formula  symmetry  system  method  remark  result
non-crystalline silicon aluminum lanthanum oxynitride (Al/(Si+Al+La) = 0.34, La/(Si+Al+La) = 0.15, N/(N+O) = 0.25)  -  -  ML-r2SCAN with HSE06's shift  a learned potential made the glass; this method failed a lab check  estimated Tauc gap 5.29 eV
ZrY2K2Se6  P-1, No. 2  -  ML-r2SCAN+rVV10  -  estimated band gap 1.72 eV
1L-MoSSe (S side down)/Ti(0001)  -  -  ML-r2SCAN+rVV10  -  unrelaxed work of separation 3.07 J/m²
NiZr4Si  P4/mcc, No. 124  (110) face  ML-r²SCAN  -  work function 3.38 eV